Predictions of a model fitted to DFT for real and hypothetical materials.

CuGa2Se3Br (Cm) | ML-r²SCAN+rVV10 | hole effective mass mp* 0.9 m_0
AlMnSi2 (Pnma) | ML-r2SCAN meta-GGA | estimated energy gap 0.0 eV
Au2Tm2Zn (P4/mbm) | ML-r2SCAN meta-GGA (remark: without LO-TO splitting) | ω_max(Γ) 162 cm-1
film of IrSn on AlN(0001) | ML-r2SCAN meta-GGA | interfacial energy γ 2.1 J/m²
Au2Mg2Pt19Sn2Ti4Y2 (P1) | ML-r2SCAN meta-GGA | estimated energy gap 0.0 eV
melt-quenched amorphous Sb17Si21Ag6Se56 | ML-r2SCAN meta-GGA (remark: a learned potential made the glass) | low-frequency dielectric constant 12
ordered K3.5Na3.5P3 (R-3m) | ML-HSE06 hybrid DFT | estimated energy gap 0.6 eV
V4MoRu2W4 (C2/m), neutral Ru vacancy, Ru-rich | ML-r2SCAN meta-GGA | energy of formation 3.1 eV
Nb6W5Y(011) surface (Immm) | ML-r2SCAN meta-GGA | E_vac − EF 3.3 eV
melt-quenched amorphous 59.7ZrO2–35.6HfO2–4.7La2O3 (mol%) | ML-r²SCAN+rVV10 (remark: a learned potential made the glass) | formation energy relative to the pure elements -3.7 eV/atom
monolayer ZrS2 on In(001) | ML-r²SCAN+rVV10 with HSE06 band edges (remark: this method failed a lab check) | Schottky barrier height for electrons 0.3 eV
As11Cd6P2S21Si11Te3 (P1) | ML-r²SCAN+rVV10 | G 16 GPa
Ag2Se4W (I-42m) | ML-r²SCAN and r²SCAN+rVV10 | total (electronic + ionic) dielectric constant 7
C (R-3m), Al in dilute solid solution | ML-r²SCAN+rVV10 | solution energy referenced to the solute's elemental chemical potential 5.9 eV
melt-quenched amorphous 57.4ZnO–28.7GeO2–11.3SiO2–2.6La2O3 (mol%) | ML-r2SCAN meta-GGA (remark: a learned potential made the glass) | low-frequency dielectric constant 11
melt-quenched amorphous As14Ga6Te80 | ML-r²SCAN+rVV10 (remark: a learned potential made the glass) | Young's modulus E 20 GPa